Approximate values from a learned model for known or invented materials.

Calculations on Rb3TiF7 (#127) with ML-r2SCAN+U yield a basal-plane hole effective mass of 9.5 mₑ.

Calculations on Cu3Sr(OH)6Cl2 (P-3m1) with ML-r2SCAN+rVV10 yield a basal-plane hole effective mass of 5.1 mₑ.

With ML-r2SCAN+rVV10, we obtain for Rb3SeS2 (#189) a basal-plane hole effective mass of 7.4 mₑ.

With ML-r2SCAN+rVV10, we obtain for K2BaSnTe4 (#119) a basal-plane hole effective mass of 0.72 mₑ.

With ML-r2SCAN, we obtain for Nd3WO6(AcO3) (#173) a basal-plane hole effective mass of 7.2 mₑ.

Calculations on Mn2GeSe4 (I-4) with ML-r2SCAN+rVV10 yield a basal-plane hole effective mass of 1.42 mₑ.

With ML-r2SCAN+U, we obtain for FrK2Ni2F7 (#139) a basal-plane hole effective mass of 13.3 mₑ.

Calculations on BaSiCl6 (R-3m) with ML-r2SCAN yield a basal-plane hole effective mass of 1.21 mₑ.

With ML-r2SCAN+rVV10, we obtain for NaF (#129) a basal-plane hole effective mass of 4.0 mₑ.

Calculations on MnPb2Br6 (P-31m) with ML-r2SCAN+U+rVV10 yield a basal-plane hole effective mass of 1.83 mₑ.

Calculations on Cs3KNa2As2 (#156) with ML-r2SCAN+rVV10 yield a basal-plane hole effective mass of 2.98 mₑ.

Calculations on Sr2TePdO7 (#148) with ML-r2SCAN+rVV10 yield a basal-plane hole effective mass of 4.3 mₑ.

Calculations on Li2Ca2Mg2Sn2Te7 (#166) with ML-r2SCAN yield a basal-plane hole effective mass of 0.45 mₑ.

With ML-r2SCAN, we obtain for K2PbTiO6 (#139) a basal-plane hole effective mass of 3.5 mₑ.

With ML-r2SCAN, we obtain for ZnHgSi2As4 (I-4) a basal-plane hole effective mass of 0.40 mₑ.

With ML-r2SCAN, we obtain for BaCa3O4 (#147) a basal-plane hole effective mass of 2.83 mₑ.

With ML-r2SCAN, we obtain for Tl3Cr2F9 (#167) a basal-plane hole effective mass of 18.5 mₑ.

Calculations on K2Al2P2O7 (P-3m1) with ML-r2SCAN yield a basal-plane hole effective mass of 6.9 mₑ.

Calculations on Al3In2Ga3O12 (#146) with ML-r2SCAN yield a basal-plane hole effective mass of 6.0 mₑ.

With ML-r2SCAN+rVV10, we obtain for Sr2CaPN (#123) a basal-plane hole effective mass of 0.42 mₑ.

With ML-r2SCAN+rVV10, we obtain for K4SiS4 (#137) a basal-plane hole effective mass of 4.9 mₑ.

Calculations on In2VBr6 (#146) with ML-r2SCAN+U+rVV10 yield a basal-plane hole effective mass of 10.3 mₑ.

With ML-r2SCAN, we obtain for Rb2Sr(SeO3)2 (I-42d) a basal-plane hole effective mass of 6.2 mₑ.

Calculations on Cu2CdSnS4 (I-4) with ML-r2SCAN yield a basal-plane hole effective mass of 0.87 mₑ.